ML-r2SCAN+rVV10 with HSE06 band edges predicts that a film of Au(111) on Mg-terminated KMgF3(001) has an electron barrier of 5.48 eV.

ML-r2SCAN+rVV10 with HSE06 band edges predicts that a film of Co(0001) on BaF2(111) has an electron barrier of 3.29 eV.